Surrogate-model predictions

- Im-3m Fe(100) on P42/mnm TaO2(100): ML-estimated r2SCAN+rVV10 interfacial work of separation 2.4 J/m^2
- Pca21 HfO2(100) on Pna21 CdP2(010): ML-estimated r2SCAN+rVV10 interfacial work of separation 0.7 J/m^2
- P-31m Li2ZrF6(10-10) on Immm CsS(010): ML-estimated r2SCAN+rVV10 interfacial work of separation 0.3 J/m^2
- Pm-3m KZnF3(110) on Fm-3m CaO(100): ML-estimated r2SCAN+rVV10 interfacial work of separation 0.8 J/m^2
- hexagonal WN(10-10) on tetragonal ZrAl3(101): ML-estimated r2SCAN+rVV10 interfacial work of separation 2.8 J/m^2
- tetragonal TiAl3(101) on orthorhombic P2O5(100): ML-estimated r2SCAN+rVV10 (remark: this method failed a lab check: work of separation) interfacial work of separation 0.8 J/m^2
- hexagonal Mg(10-11) on hexagonal Sr(0001): ML-estimated r2SCAN+rVV10 interfacial work of separation 1.1 J/m^2
- tetragonal NbIr(100) on trigonal CaMg2N2(0001): ML-estimated r2SCAN+rVV10 (remark: this method failed a lab check: work of separation) interfacial work of separation 2.1 J/m^2
- hexagonal Ti2GaC(0001) on tetragonal Cu2ZnSiTe4(103): ML-estimated r2SCAN+rVV10 (remark: this method failed a lab check: work of separation) interfacial work of separation 2.9 J/m^2
- cubic VH2(111) on 4H SiC(0001)B: ML-estimated r2SCAN+rVV10 (remark: this method failed a lab check: work of separation) interfacial work of separation 3.5 J/m^2
- R-3m PtTe(0001) on P63mc BeO(10-10): ML-estimated r2SCAN+rVV10 (remark: this method failed a lab check: work of separation) interfacial work of separation 0.3 J/m^2
- monoclinic NdS2(100) on trigonal La2O2Se(01-11): ML-estimated r2SCAN+rVV10 interfacial work of separation 1.1 J/m^2
- cubic Rh(100) on orthorhombic Sr2Ta2O7(010): ML-estimated r2SCAN+rVV10 (remark: this method failed a lab check: work of separation) interfacial work of separation 0.9 J/m^2
- hexagonal ZrTe(11-20) on orthorhombic Ni2Si(001): ML-estimated r2SCAN+rVV10 interfacial work of separation 2.5 J/m^2
- monoclinic MoTe2(001) on hexagonal Ho(10-11): ML-estimated r2SCAN+rVV10 interfacial work of separation 1.9 J/m^2
- trigonal BaMg2Sb2(10-11) on orthorhombic FeSe2(010): ML-estimated r2SCAN+rVV10 interfacial work of separation 0.6 J/m^2
- hexagonal Ru(10-11) on cubic ScPtSb(110): ML-estimated r2SCAN+rVV10 (remark: this method failed a lab check: work of separation) interfacial work of separation 3.5 J/m^2
- cubic La(100) on trigonal Ta2C(0001): ML-estimated r2SCAN+rVV10 interfacial work of separation 2.9 J/m^2
- cubic HfN(100) on cubic InTe(111): ML-estimated r2SCAN+rVV10 interfacial work of separation 1.4 J/m^2
- F-43m ZnTe(110) on R-3 Ba2BiSbO6(11-20): ML-estimated r2SCAN+rVV10 interfacial work of separation 0.6 J/m^2
- tetragonal MoB(001) on cubic YSb(100): ML-estimated r2SCAN+rVV10 interfacial work of separation 2.1 J/m^2
- cubic BeTe(110) on cubic Na2S(111): ML-estimated r2SCAN+rVV10 interfacial work of separation 0.2 J/m^2
- La(001) on HfC(001) (rock salt structure): ML-estimated r2SCAN+rVV10 (remark: this method has passed no lab check, and failed one on pairs that react) interfacial work of separation 1.9 J/m^2
- orthorhombic PtSi(101) on tetragonal Ga2Te5(100): ML-estimated r2SCAN+rVV10 (remark: this method failed a lab check: work of separation) interfacial work of separation 0.8 J/m^2